Crystal & Space group & System & Functional & Remark & Result \\
\hline
Nb$_{3}$Se$_{4}$(11-20) with a P$_{2}$O$_{5}$(100) overlayer & - & - & ML-r2SCAN+rVV10 & this method failed a lab check & W$_{sep}$ 0.27 J m⁻² \\
Al-doped W at 900 K & - & - & ML-DFT (r2SCAN) & - & GB segregation free energy -0.53 eV \\
MnGa$_{15}$As$_{15}$Te & R3m & - & ML-DFT (r2SCAN) & - & formation energy from the elements -0.43 eV/atom \\
RuAl(110) bonded to calcium hexaboride-type YB$_{6}$(111) & - & - & ML-r2SCAN+rVV10 & this method failed a lab check & W$_{sep}$ 2.88 J m⁻² \\
Ba$_{6}$Cd$_{2}$Sb$_{2}$Te$_{5}$ & P-3m1 & (01-11) facet & ML-r2SCAN+rVV10 & - & VBM depth below vacuum 3.81 eV \\
Lu$_{8}$Ru$_{2}$Ga & C2/m & - & ML-DFT (r2SCAN) & - & bulk modulus B 69 GPa \\
melt-quenched amorphous W$_{52}$Cu$_{32}$Ni$_{16}$ & - & - & ML-DFT (r2SCAN) & a learned potential made the glass; the modulus is about 15% above a fully relaxed glass's & Young's modulus of elasticity 168 GPa \\
glassy Hf$_{0.89}$Sc$_{0.11}$O$_{0.598}$N$_{0.898}$ & - & - & ML-r2SCAN with HSE06's shift & a learned potential made the glass; this method failed a lab check & predicted Tauc band gap 3.05 eV \\
TiRu$_{3}$ScGa$_{3}$ & R-3m & (01-12) facet & ML-DFT (PBEsol) & - & work function 4.08 eV \\
Si$_{1-x}$Ge$_{x}$ (x = 0.59375)/Si$_{1-x}$Ge$_{x}$ (x = 0.28125) heterojunction, pseudomorphic on Ge(110) & - & - & ML-HSE06 + spin-orbit coupling & this method failed a lab check & CBO (Si$_{0.71875}$Ge$_{0.28125}$ relative to Si$_{0.40625}$Ge$_{0.59375}$) -0.20 eV \\
glassy (CaO)$_{0.456}$(SiO$_{2}$)$_{0.374}$(Al$_{2}$O$_{3}$)$_{0.17}$ & - & - & ML-r2SCAN with HSE06's shift & a learned potential made the glass; this method failed a lab check & predicted Tauc band gap 6.06 eV \\
amorphous Ti78La15Li7 oxide & - & - & ML-r2SCAN+rVV10 & a learned potential made the glass & energy of formation from the elements -3.38 eV/atom \\
amorphous SiO$_{2}$/HfO$_{2}$ stack with an oxide layer whose cations are 75% zirconium and 25% ytterbium & - & - & ML-DFT (r2SCAN) & a learned potential made the glass; this method failed a lab check; the HfO2 is largely crystalline & ΔVt -0.101 V \\
Mg$_{2}$SiO$_{4}$(101)/HfO$_{2}$(010) (Pbca) junction & - & - & ML-r2SCAN+rVV10 with HSE06 band edges & - & VBO (Mg$_{2}$SiO$_{4}$ relative to HfO$_{2}$) 0.19 eV \\
Zr$_{3}$Al$_{2}$ & P2/m & - & ML-DFT (r2SCAN) & - & predicted VBM–CBM gap 0.00 eV \\
HfCa$_{2}$IrAu$_{2}$Al$_{3}$ & Pmmn & - & ML-DFT (r2SCAN) & - & bulk modulus B 94 GPa \\
Sr5As2S2 & R3m & (11-20) surface & ML-RPBE & - & OH adsorption energy using the revised PBE functional of Hammer, Hansen and Nørskov -1.05 eV \\
Zn2OS & I-42d & (102) surface, from the bulk band edges & ML-hybrid DFT (HSE06) & - & VBM depth below vacuum 6.80 eV \\
SrAl24Zn4CuRh & R3m & - & ML-DFT (r2SCAN) & - & formation energy from the elements -0.10 eV/atom \\
SrMg3Zn12Se16 & I-4m2 & La on Sr's site & ML-DD-RSH-CAM & further charges may be stable & transition level ε(+/0) measured from the VBM 3.06 eV \\
MgNb$_{2}$O$_{6}$ (magnesium niobate) & Pbcn & (010) facet, from the bulk band edges & ML-DFT (r2SCAN) & - & VBM depth below vacuum 7.82 eV \\
glassy (SiO$_{2}$)$_{0.734}$(Al$_{2}$O$_{3}$)$_{0.241}$(Ta$_{2}$O$_{5}$)$_{0.025}$ & - & - & an ML model of a learned potential & - & ρ$_{mass}$ 2.59 g/cm3 \\
PdS$_{2}$ monolayer/Sb(0001) interface & - & - & ML-r2SCAN+rVV10 with HSE06 band edges & this method failed a lab check & n-type Schottky barrier 0.47 eV \\
SrPt(SO$_{4}$)$_{3}$ & R3c & - & ML-hybrid DFT (HSE06) & - & ε$_{∞}$ 2.85 \\
Fd-3m ZnCr2O4(100) on F-43m AlAs(110) & - & - & ML-r2SCAN+rVV10 & this method failed a lab check & W$_{sep}$ 2.06 J m⁻² \\
Na$_{3}$LiCr$_{3}$GaO$_{8}$ & P-1 & - & ML-r2SCAN+U & - & formation energy from the elements -2.25 eV/atom \\
amorphous SiO$_{2}$/HfO$_{2}$ stack with an oxide layer whose cations are 75% niobium and 25% uranium & - & - & ML-DFT (r2SCAN) & a learned potential made the glass; this method failed a lab check; the HfO2 is largely crystalline & ΔVt -0.259 V \\
β-Al0.75Ga1.25O3/β-Al1.25In0.25Ga0.5O3 on β-AlGaO3(010) & - & - & an ML model of a dielectric-dependent hybrid + spin-orbit coupling & this method failed a lab check & VBO (β-Al$_{0.75}$Ga$_{1.25}$O$_{3}$ relative to β-Al$_{1.25}$In$_{0.25}$Ga$_{0.5}$O$_{3}$) 0.15 eV \\
SrYIn19Rh6 & Pca21 & - & ML-DFT (r2SCAN) & - & predicted VBM–CBM gap 0.00 eV \\
Ba$_{2}$ZnSb$_{2}$(110) with a Ga$_{7}$Te$_{10}$(01-12) overlayer, lattice match 2 & - & - & ML-r2SCAN+rVV10 & this method failed a lab check & W$_{sep}$ 0.73 J m⁻² \\
La$_{2}$V$_{6}$P$_{3}$ & P-62m & (10-10) facet & ML-BEEF-vdW, on RPBE's structures & - & BEEF-vdW oxygen adsorption energy E$_{ads}$ -3.11 eV \\
TaCuPd$_{5}$Pt$_{10}$ & Cmcm & - & ML-DFT (r2SCAN) & - & bulk modulus B 237 GPa \\